# Machine-learning estimates (not first-principles results)

Calculations on Na9Li3AsP3O4 in Cmcm with ML-r²SCAN yield a net magnetic moment of 0.000 μB/atom.
With ML-r²SCAN, we obtain for the zirconium palladium boride Zr3Pd4B3 in P321 a net magnetic moment of 0.000 μB/atom.
With ML-r²SCAN, we obtain for the hafnium chromium germanide Hf6CrGe2 in Fmm2 a net magnetic moment of 0.001 μB/atom.
With ML-GGA-PBEsol, we obtain for Fe3Co2Cu in P6/mmm a net magnetic moment of 1.824 μB/atom.
With ML-r²SCAN, we obtain for the manganese iron fluoride Mn2Fe3F15 in C2/c a net magnetic moment of 0.001 μB/atom.
With ML-r²SCAN+rVV10, we obtain for CeSeF in P2_1/c a net magnetic moment of 0.290 μB/atom.
Calculations on Ba2RhO5 in Pnma with ML-r²SCAN yield a net magnetic moment of 0.000 μB/atom.
Calculations on the scandium iridium germanide Sc2Ir3Ge in R-3m with ML-r²SCAN yield a net magnetic moment of 0.000 μB/atom.